Estimates from a network trained on simulations for possibly hypothetical materials (not simulated directly)

ML-DFT (r2SCAN) run on Rb2GeU3O12 (R-3m) finished: hole effective mass = 2.70 m_e